* GaOSe₃V in P1, no. 1: ML-DFT (r2SCAN) hole mass 1.23 m_e
* lanthanum uranium sulfide (LaUS₂) in P4/nmm, no. 129: ML-DFT (r2SCAN) mean linear thermal expansion at 300 K 9.8 ppm/K
* B₄MnNi₈Ru₃Y₄ in P3m1, no. 156: ML-DFT (r2SCAN) plasma frequency 2.12 eV
* a-Si₂₂.₃Zr₁₂Al₁.₁O₅₃.₇N₁₁: ML-r2SCAN+rVV10 (remark: a learned potential made the glass) Young's modulus 101 GPa